ML estimates for possibly hypothetical materials (not first-principles results):

Formula	Space group	Theory	Effective hole mass [m_0]
Mn2O2(TeO3)	P-1	ML-r2SCAN+U	6.1
Re3SBr7	No. 8	ML-r2SCAN+rVV10	8.5
Sr2Mg2GeSi	P-6m2	ML-r2SCAN meta-GGA	0.287
Sr7Gd4Tl6N4O16	I4/m	ML-r2SCAN meta-GGA	1.15
ScCaRbBr6	No. 149	ML-r2SCAN+rVV10	5.4
Li2NpSnCl8	P-1	ML-r2SCAN+rVV10	1.82
ScNaO2	No. 122	ML-r2SCAN meta-GGA	4.4
HgC4N2H4Br2	No. 74	ML-r2SCAN+rVV10	1.52
AlScBaSiO6	No. 14	ML-r2SCAN meta-GGA	5.3
GaInZnTeS3	No. 1	ML-r2SCAN+rVV10	0.77
SnRb2P2	No. 72	ML-r2SCAN+rVV10	1.35
Tl2Mn3Rb4Se6	No. 72	ML-r2SCAN+rVV10	4.3
In2Cr3ZnF12	No. 176	ML-r2SCAN+rVV10	12.8
CsCrS2O8	No. 147	ML-r2SCAN meta-GGA	14.2
CrTl14Mn7Br45	No. 33	ML-r2SCAN+U+rVV10	4.1
P3Br10Cl5	No. 194	ML-r2SCAN+rVV10	4.3